Q: What does ML-HSE06 hybrid DFT give for melt-quenched amorphous As21Si12Se67 (remark: a learned potential made the glass)?
A: The estimated band gap Eg excluding band-tail states is 2.47 eV.

Q: What does ML-RPBE give for the (112) surface of NdFeZn2 (space group Cmcm)?
A: The RPBE adsorption energy of O is -1.48 eV.